Surrogate-model predictions

[estimated r²SCAN+rVV10] trigonal TiSe2(0001) grown on cubic PaAs(100): work of separation = 1.18 J/m²
[estimated r²SCAN+rVV10] orthorhombic Pd3Te2(110) grown on hexagonal ZrB2(0001): work of separation = 3.88 J/m²
[estimated r²SCAN+rVV10] rhombohedral MnTiO3(0001) grown on orthorhombic Al4CO4(110): work of separation = 1.48 J/m²
[estimated r²SCAN+rVV10] Pm-3m TbHg(111) on F-43m LuNiSb(100) (remark: this method failed a lab check: work of separation): work of separation = 2.25 J/m²
[estimated r²SCAN+rVV10] hexagonal Ti2InN(0001) grown on orthorhombic Sr3As4(010) (remark: this method failed a lab check: work of separation): work of separation = 2.98 J/m²
[estimated r²SCAN+rVV10] orthorhombic Ir3Si4(100) grown on rhombohedral La4Ti3O12(10-14) (remark: this method failed a lab check: work of separation): work of separation = 1.9 J/m²
[estimated r²SCAN+rVV10] cubic GaP(110) grown on cubic BaF2(110): work of separation = 0.4 J/m²
[estimated r²SCAN+rVV10] hexagonal Ti2InN(10-10) grown on hexagonal Os(0001): work of separation = 2.71 J/m²
[estimated r²SCAN+rVV10] cubic Nb3Ge(100) grown on rhombohedral Bi3Se4(0001): work of separation = 2.77 J/m²
[estimated r²SCAN+rVV10] cubic Nb3Au(100) grown on rhombohedral SrSn2As2(0001): work of separation = 2.08 J/m²
[estimated r²SCAN+rVV10] orthorhombic LaScO3(001) grown on orthorhombic CaSnO3(001): work of separation = 3.27 J/m²
[estimated r²SCAN+rVV10] cubic CoSi(100) grown on monoclinic TiO(20-1): work of separation = 2.65 J/m²
[estimated r²SCAN+rVV10] TiN(001)/B-ended ZrB2(0001) interface (remark: this method has passed no lab check, and failed one on pairs that react): work of separation = 2.79 J/m²
[estimated r²SCAN+rVV10] orthorhombic GdScO3(100) grown on orthorhombic PtO2(100): work of separation = 2.81 J/m²
[estimated r²SCAN+rVV10] P63/mmc Zr2InN(0001) on Fm-3m AcH2(111): work of separation = 1.91 J/m²
[estimated r²SCAN+rVV10] cubic Cu3NbS4(100) grown on tetragonal BaMoO4(001): work of separation = 0.83 J/m²
[estimated r²SCAN+rVV10] hexagonal ZrB2(11-20) grown on cubic MgSc2S4(100) (remark: this method failed a lab check: work of separation): work of separation = 1.73 J/m²
[estimated r²SCAN+rVV10] Ca(001)/baddeleyite-type ZrO2(−111) interface (remark: this method failed a lab check: a work of adhesion's change between two substrates): work of separation = 1.31 J/m²
[estimated r²SCAN+rVV10] Cd(0001)/TaN-ended tungsten carbide-type TaN(10−11) interface (remark: this method has passed no lab check, and failed one on pairs that react): work of separation = 1.7 J/m²
[estimated r²SCAN+rVV10] P3221 SiO2(10-10) on R-3c IrF3(01-12): work of separation = 3.47 J/m²
[estimated r²SCAN+rVV10] P4/mmm SrNb4O6(001) on I-42d MgSiAs2(101) (remark: this method failed a lab check: work of separation): work of separation = 1.13 J/m²
[estimated r²SCAN+rVV10] hexagonal InN(0001)A grown on hexagonal AlN(0001)B: work of separation = 3.27 J/m²
[estimated r²SCAN+rVV10] rhombohedral Ga2O3(01-12) grown on monoclinic YNbO4(010): work of separation = 1.82 J/m²
[estimated r²SCAN+rVV10] P213 RhSi(100) on I4/mmm NbGa3(101): work of separation = 2.82 J/m²
[estimated r²SCAN+rVV10] Rh(001)/Mo-ended Mo3Si(110) interface (remark: this method has passed no lab check, and failed one on pairs that react): work of separation = 5.58 J/m²
[estimated r²SCAN+rVV10] Ag(001)/Zr-ended SrZrO3(010) interface (remark: this method failed a lab check: a work of adhesion's change between two substrates): work of separation = 0.93 J/m²
[estimated r²SCAN+rVV10] rhombohedral PdCoO2(0001) grown on orthorhombic Pd3S(001): work of separation = 3.46 J/m²
[estimated r²SCAN+rVV10] orthorhombic Ti6Ge5(110) grown on tetragonal MnPd(110): work of separation = 3.2 J/m²
[estimated r²SCAN+rVV10] orthorhombic Hf3AlN(001) grown on rhombohedral MoS2(0001) (remark: this method failed a lab check: work of separation): work of separation = 1.73 J/m²
[estimated r²SCAN+rVV10] cubic HoTe(100) grown on tetragonal LaOBr(001) (remark: this method failed a lab check: work of separation): work of separation = 0.54 J/m²
[estimated r²SCAN+rVV10] Sr(001) on MoB2(01−12) (rhombohedral MoB2 structure) (remark: this method has passed no lab check, and failed one on pairs that react): work of separation = 2.05 J/m²
[estimated r²SCAN+rVV10] hexagonal ScB2(0001) grown on tetragonal NbBO4(100) (remark: this method failed a lab check: work of separation): work of separation = 3.51 J/m²